Neural-network predictions for known or invented materials (not first-principles results).

BiBa₂Rb₂Sb in P4mm by ML-r²SCAN shifted to the HSE06 gap + spin-orbit coupling → n at 589 nm 3.26
LaSrLiSeO₆ in F4̄3m by ML-r²SCAN + spin-orbit coupling → valence-band spin splitting Δv 0.00 meV
Ce5Mn6Cu4Ir10 in P-1 by ML-DFT-r2SCAN → modulus of hydrostatic compression 153 GPa
BiAl₃IrY₃Si in P6̄ by ML-DFT-r2SCAN → ΘD 347 K
La2SiNiSe2 in Cmcm by ML-DFT-r2SCAN → ΘD 288 K
GaMg₂Sc₄ in R3̄m by ML-DFT-r2SCAN → lowest plasmon energy 12.5 eV
Co₁₉Mn₆Y₄ in I23 by ML-r²SCAN+U → DOS at the Fermi level 0.622 per eV per atom
PtRuNb₆ in Pm3̄ by ML-DFT-r2SCAN → volume-normalized absorption cross section of a small nanosphere in water (700–1350 nm) 2.64 μm²/μm³
V₃AlSr₆Ba₂N₁₆ in P1̄ by ML-r²SCAN+U → energy of the lowest non-ferromagnetic order relative to the ferromagnetic state -7 meV per magnetic atom
NbS₃ in P2₁/c, phosphorus atom occupying a sulfur lattice site, under the most favorable growth conditions for the defect by ML-r²SCAN+rVV10 with HSE06 band edges (remark: further charges may be stable) → defect formation energy ΔHD,q (q = +1, EF = EV) 0.67 eV
Rh₆Ru₃Al in Cmme by ML-DFT-r2SCAN → net magnetization 0.000 Bohr magnetons per atom
amorphous Al57Si34Ge9 oxynitride with 34% N by ML-r²SCAN+rVV10 (remark: a learned potential made the glass) → average cation CN 4.26